# Learned estimates of DFT results for materials that may not exist

We ran ML-r²SCAN with HSE06 band edges on a film of AgZn on InP(001) (remark: this method failed a lab check) and found that its Schottky barrier height for electrons is 0.4 eV.

We ran an ML model of a learned potential on a-Al₂O₃-MgO-Y₂O₃ (molar ratio 48.1:49.6:2.3) and found that its ρ is 3.0 g/cm³.

When a neutral missing oxygen atom in NaCu₂O₄ [P2/c, #13] (O-rich regime) is calculated with ML-r²SCAN, the energy of formation is 0.6 eV.

We ran an ML model of a learned potential on a-Se₆₉Si₁₇Ge₁₄ and found that its ρ is 3.4 g/cm³.

We ran ML-r²SCAN+rVV10 on a-Nb₂O₅-GeO₂-In₂O₃ (molar ratio 27.9:52.9:19.1) (remark: a learned potential made the glass) and found that its ρ is 4.9 g/cm³.

When ScWN₃ [Cc, #9] is calculated with ML-r²SCAN, the static εr is 22.

We ran ML-r²SCAN on the Pd₇Zr(1 0 1) surface [I4/mmm, #139] and found that its surface energy per unit area is 1.8 J/m^2.

When the HfN(110)–Al(111) interface is calculated with ML-r²SCAN+rVV10 (remark: this method failed a lab check), the work of separation W_sep is 2.9 J/m^2.

When a-Si₀.₈Ge₀.₂O₂ on a GaP substrate is calculated with ML-r²SCAN with hybrid band edges (remark: a learned potential made the glass; this method failed a lab check), the conduction-edge offset (insulator relative to the semiconductor) is 2.6 eV.

We ran ML-HSE06+SOC on Zn0.625Cd0.375Te/Hg0.25Zn0.5Cd0.25Te on InSb(001) (remark: this method failed a lab check) and found that its barrier height for holes going from the first layer to the second layer is -0.1 eV.

When a native selenium interstitial in CsGaSe₃ [P2₁/c, #14] is calculated with ML-r²SCAN+rVV10 with HSE06 band edges (remark: further charges may be stable), the trap level Et − Ev (+1/0) is 0.3 eV.

We ran ML-r²SCAN with HSE06's shift on a-Si₀.₇₁Ca₀.₂₉O₀.₃N₀.₉₄ (remark: a learned potential made the glass; this method failed a lab check) and found that its estimated E_Tauc is 4.6 eV.

We ran ML-PBEsol on La₂GaSe [Cmcm, #63] and found that its ρ(300 K) is 68 uOhm cm.

When substitutional chromium on the germanium site in Ge₃TeSe₂ [P3m1, #156] (optimal growth conditions for forming the defect) is calculated with ML-r²SCAN+rVV10 with HSE06 band edges (remark: further charges may be stable), the E_form (EF at midgap) is 0.6 eV.

When K₂Bi₅In₂F₆ [P3̄m1, #164] is calculated with ML-PBEsol, the incompressibility is 30 GPa.

We ran ML-HSE06 on a-Ga₆₆Se₂₃Ge₁₁ (remark: a learned potential made the glass) and found that its estimated gap without tail states is 1.9 eV.